Predictions of a model fitted to DFT

Formula  Space group  Functional  Elastic shear modulus [GPa]
intermetallic SrRhCu$_{4}$  P$\bar{6}$m2, no. 187  ML-DFT-r2SCAN  44.4
MgY$_{2}$SnO$_{6}$ (magnesium yttrium tin oxide)  R3, no. 146  ML-r2SCAN+U  68